ML estimates for materials that may not exist (not simulated directly):

Compound & Method & Remark & Result \\
\hline
amorphous As56Si8Se25Te11 & ML-r²SCAN+D3 & a learned potential made the glass & estimated energy gap excluding band tails 1.42 eV \\
a-(Sc$_{0.54}$Al$_{0.46}$)$_2$O$_3$ & ML-HSE06 & a learned potential made the glass & estimated bandgap energy with band tails included 5.22 eV \\
a-Se-As-Te-Sb (28 at.% As, 21 at.% Te and 7 at.% Sb, balance Se) & ML-r²SCAN+D3 & a learned potential made the glass & estimated energy gap excluding band tails 1.34 eV \\
a-S-Ge-Ga (8 at.% Ge and 3 at.% Ga, balance S) & ML-HSE06 & a learned potential made the glass & estimated energy gap excluding band tails 3.03 eV \\
amorphous Si79Y16La5 oxynitride with 35% N & ML-r2SCAN & a learned potential made the glass & estimated bandgap energy with band tails included 3.49 eV \\
a-Se-As-Ge (33 at.% As and 7 at.% Ge, balance Se) & ML-HSE06 & a learned potential made the glass & estimated energy gap excluding band tails 2.27 eV \\
a-Se-Ga (17 at.% Ga, balance Se) & ML-HSE06 & a learned potential made the glass & estimated energy gap excluding band tails 1.85 eV \\
amorphous silicon magnesium titanium oxide (Si$_{0.63}$Mg$_{0.29}$Ti$_{0.08}$O$_{1.71}$) & ML-HSE06 & a learned potential made the glass & estimated bandgap energy with band tails included 4.56 eV \\
amorphous As27Ge27Sb7S30Se9 & ML-r²SCAN+D3 & a learned potential made the glass & estimated energy gap excluding band tails 1.47 eV \\
a-Si$_{29.3}$Ti$_{4.8}$O$_{61.3}$N$_{4.6}$ & ML-HSE06 & a learned potential made the glass & estimated bandgap energy with band tails included 3.94 eV \\
a-Te-Se-As-Al (24 at.% Se, 23 at.% As and 6 at.% Al, balance Te) & ML-HSE06 & a learned potential made the glass & estimated energy gap excluding band tails 1.50 eV \\
amorphous Mg54Si30Y16 oxynitride with 20% N & ML-r2SCAN & a learned potential made the glass & estimated bandgap energy with band tails included 3.23 eV \\
a-S-Ge-As (14 at.% Ge and 13 at.% As, balance S) & ML-r²SCAN+D3 & a learned potential made the glass & estimated energy gap excluding band tails 2.36 eV \\
amorphous Si54Ta40Ti6 oxynitride with 27% N & ML-HSE06 & a learned potential made the glass & estimated bandgap energy with band tails included 3.32 eV \\
amorphous Si43Ge9Se48 & ML-HSE06 & a learned potential made the glass & estimated energy gap excluding band tails 2.26 eV \\
glassy Si$_{0.91}$Y$_{0.09}$O$_{1.212}$N$_{0.495}$ & ML-r2SCAN & a learned potential made the glass & estimated bandgap energy with band tails included 3.62 eV \\
a-Ge-Se-Ga-Te (38 at.% Se, 14 at.% Ga and 10 at.% Te, balance Ge) & ML-HSE06 & a learned potential made the glass & estimated energy gap excluding band tails 1.75 eV \\
amorphous yttrium tellurium aluminum titanium oxide (Y$_{0.39}$Te$_{0.38}$Al$_{0.19}$Ti$_{0.04}$O$_{1.71}$) & ML-r2SCAN & a learned potential made the glass & estimated bandgap energy with band tails included 3.05 eV \\
a-As-S-Ge-Ga (39 at.% S, 11 at.% Ge and 11 at.% Ga, balance As) & ML-r²SCAN+D3 & a learned potential made the glass & estimated energy gap excluding band tails 1.62 eV \\
amorphous Sc56Si44 oxynitride with 6% N & ML-HSE06 & a learned potential made the glass & estimated bandgap energy with band tails included 4.87 eV \\
amorphous Ge44Mn42Al14 oxynitride with 34% N & ML-r2SCAN & a learned potential made the glass & estimated bandgap energy with band tails included 2.24 eV \\
amorphous Y47Al27Si26 oxide & ML-HSE06 & a learned potential made the glass & estimated bandgap energy with band tails included 5.49 eV \\
amorphous silicon lanthanum aluminum oxide (Si$_{0.53}$La$_{0.32}$Al$_{0.15}$O$_{1.765}$) & ML-HSE06 & a learned potential made the glass & estimated bandgap energy with band tails included 5.74 eV \\
a-Sb-Te-Ge (27 at.% Te and 22 at.% Ge, balance Sb) & ML-HSE06 & a learned potential made the glass & estimated energy gap excluding band tails 1.17 eV \\
a-As-Se-Ge (36 at.% Se and 10 at.% Ge, balance As) & ML-r²SCAN+D3 & a learned potential made the glass & estimated energy gap excluding band tails 1.49 eV \\
a-Se-Sb-Si (17 at.% Sb and 10 at.% Si, balance Se) & ML-r²SCAN+D3 & a learned potential made the glass & estimated energy gap excluding band tails 1.40 eV \\
amorphous aluminum yttrium silicon oxide (Al$_{0.38}$Y$_{0.32}$Si$_{0.3}$O$_{1.65}$) & ML-HSE06 & a learned potential made the glass & estimated bandgap energy with band tails included 5.56 eV \\
amorphous tantalum germanium scandium magnesium oxide (Ta$_{0.56}$Ge$_{0.27}$Sc$_{0.1}$Mg$_{0.07}$O$_{2.16}$) & ML-r2SCAN & a learned potential made the glass & estimated bandgap energy with band tails included 3.77 eV \\
a-(Ga$_{0.71}$Y$_{0.29}$)$_2$O$_3$ & ML-HSE06 & a learned potential made the glass & estimated bandgap energy with band tails included 4.43 eV \\
a-Ta$_{21.6}$Si$_{8.4}$Y$_{4.9}$O$_{39.1}$N$_{26}$ & ML-HSE06 & a learned potential made the glass & estimated bandgap energy with band tails included 3.33 eV \\
a-Se-Te-Ga-Al (12 at.% Te, 10 at.% Ga and 6 at.% Al, balance Se) & ML-HSE06 & a learned potential made the glass & estimated energy gap excluding band tails 1.69 eV \\
a-Si$_{28}$Y$_{4.8}$La$_4$O$_{51.2}$N$_{12}$ & ML-HSE06 & a learned potential made the glass & estimated bandgap energy with band tails included 4.76 eV \\